# Predictions of a model fitted to DFT for real and hypothetical materials

At the ML-r²SCAN+rVV10 level, hexagonal Ru (0001) with a cubic Co2MnSi (110) overlayer, lattice match 2 shows a minimum interfacial distance of 2.45 Å.
At the ML-r2SCAN level, Ta8VGe4 in I4/mcm, #140 shows a Pugh ratio (K/G) of 1.92.
According to ML-r2SCAN, Ba5LaZn2Ag4 in Cm has a Drude plasma energy (maximum over directions) of 2.18 eV.
At the ML-r²SCAN + SOC level, RbNaO in P4/nmm, #129 shows a r²SCAN energy gap with spin-orbit interaction of 2.89 eV.
According to ML-HSE06, Al2ZnCdGe2P2 in P-1, #2 has an estimated smallest valence-to-conduction band separation at the same k-point of 1.27 eV.
According to ML-r2SCAN, ScYO2Te in I4mm has a maximum shear piezoelectric coefficient d of 28.9 pC/N.
According to ML-r2SCAN, Y2IrAuGa4 in Amm2, #38 has a universal anisotropy index A^U of 0.64.
At the ML-r2SCAN level, LiBaIrF6 in F-43m, #216 shows a spacing of the two lowest conduction bands in the spin channel of the CBM of 0.05 eV.
According to ML-r2SCAN, Ba5Li2O8 in I4/mmm, #139 has a theoretical density of 5.54 g/cm^3.
At the ML-r2SCAN level, MgZr20Ge6BiSb6 in P6_3/mmc, #194 shows an elastic constant C11 of 223 GPa.
At the ML-r2SCAN level, Sc24Mn3MoAu20 in P-62c, #190 shows a solar absorptance of an opaque sample of 42.6 %.
At the ML-r²SCAN+U level, PuO2 in Fm-3m, #225 shows a zero-point energy of 55.1 meV atom⁻¹.